Approximate values: calculated results with some random noise added.

System: substitutional Zn on the Ga site neighboring a native Ga interstitial in β-gallium oxide; functional: approximate PBE0; E_bind (Zn_Ga (q = -1) + Gaᵢ (q = +3) ⇌ (Zn_Ga–Gaᵢ) (q = +2), > 0 is attractive): about 2.35 eV.
For the energy of the highest-lying transition state in which the impurity atom moves for V_Ga-mediated Al_Ga diffusion in gallium antimonide (GaSb) (F4̄3m, zinc-blende, triply negative), the approximate DFT (r2SCAN) value is about 1.74 eV.
Approximate hybrid DFT (HSE06) | substitutional N on the O site neighboring a Li interstitial defect in quartz (silica) (P3₂21) | E_bind (neutral pair from neutral constituents, > 0 is attractive) | about 4.6 eV
Here the E_bind (Fermi level at the valence band maximum, > 0 is attractive) for a substitutional Pt dopant neighboring a substitutional Zn dopant in diamond cubic silicon (Fd3̄m) is given by approximate hybrid DFT (HSE06) as 1.37 eV.
Entry for P4/nmm BiOCl(001) on R3m BaTiO3(11-20): approximate r²SCAN+rVV10 with HSE06 band edges valence-band edge of BiOCl above that of BaTiO₃ = -1.14 eV.
